{"formula": "AcLa3As4O16", "sg": "P21/m", "case": "N on O's site, in the growth that favours it most", "xc": "ML-r2SCAN with HSE06 band edges", "remark": "further charges may be stable", "formation energy with Fermi level in mid gap [eV]": 3.3}